{"formula": "tetragonal NaPS4Zn", "sg": "#140", "xc": "ML-r²SCAN", "hole mass [m_e]": 1.4}